A machine-learned model estimated all of the following values to approximate the stated functional; they are not calculations or measurements. Some random noise has been added.

ML-estimated r2SCAN meta-GGA puts the interfacial segregation energy (energy at the preferred interface site, taking the semiconductor interior as zero) for the Sb-on-Si substitution at the interface that Si(001) forms with ScB₁₂ (remark: an idealized interface) at -0.8 eV.
The segregation energy obtained with ML-estimated r2SCAN meta-GGA for an interstitial W atom at the boundary between Si(111) and a film of ZrW₂ (remark: an idealized interface) is -1.86 eV.
The interfacial dopant segregation energy that ML-estimated r2SCAN meta-GGA assigns to an interstitial Zn atom at the interface that Si(001) forms with a-Nb₂O₅ (remark: an idealized interface; a learned potential made the glass) is -1.25 eV.
The ML-estimated r2SCAN meta-GGA result for the solute segregation energy (energy with the dopant at its preferred interface site less that with it in the semiconductor) of the Pd_i defect at the buried interface of Ga-covered Si(111) (remark: an idealized interface) is -2.1 eV.
For an extra S atom between lattice sites in the interfacial region of Gd₃Si₅/SiGe(110) (remark: an idealized interface), ML-estimated r2SCAN meta-GGA gives the bulk-to-interface segregation energy as about -4.7 eV.
Applied to an interface between a-Al₀.₆Hf₀.₄O₁.₇ and SiGe(001) containing a substitutional Sn atom (remark: an idealized interface; a learned potential made the glass), ML-estimated r2SCAN meta-GGA gives the interface segregation energy (lowest-energy interface site minus semiconductor bulk site) as -0.2 eV.
The table lists the ML-estimated r2SCAN meta-GGA best-site segregation energy for interstitial Au at the junction of HfGa₃ and Si(110) (remark: an idealized interface) as -3.0 eV.
We report the ML-estimated r2SCAN meta-GGA bulk-to-interface transfer energy (dopant energy at the best interface site minus that in the semiconductor) for one P atom in place of a host Si atom sitting between the NbNi₃ film and the Si(001) surface (remark: an idealized interface) as about -1.0 eV.
Next is Ga substituting for Ge at the Ge(001) face beneath a layer of HfSi₂ (remark: an idealized interface), where ML-estimated r2SCAN meta-GGA puts the segregation energy at -0.5 eV.
